Q: What does ML-r2SCAN+rVV10 give for Fe7TcI12 (R-3, No. 148)?
A: The shear modulus is 10.1 GPa.

Q: What does ML-r2SCAN+rVV10 with HSE06 band edges give for the ZrCoBi(110)/GaAs(110) interface?
A: The valence band lineup (ZrCoBi measured from GaAs) is 0.09 eV.